Estimated by a model fitted to DFT

Compound & Space group & Case & Functional & Result \\
\hline
θ-Al2O3 & C2/m & Ti substituting for Al as a nearest neighbour of an extra H atom between lattice sites & ML-estimated HSE06 & binding energy (positive if they attract) (Ti_Al(-1) + H_i(-1) → Ti_Al–H_i(-2)) -0.08 eV \\
monoclinic HfO2 & - & vacant Hf site next to the Be-on-Hf substitution & ML-estimated HSE06 & association energy for Be_Hf(-2) + v_Hf(-3) → Be_Hf–v_Hf(-5) 0.03 eV \\
4H-SiC & - & Cl on C's site next to Ti on Si's site & estimated HSE06 & pair binding energy at total charge +3 0.95 eV \\
silicon & - & Ag on Si's site next to Zn on Si's site & ML-predicted HSE06 & binding energy in the neutral charge state 1.8 eV \\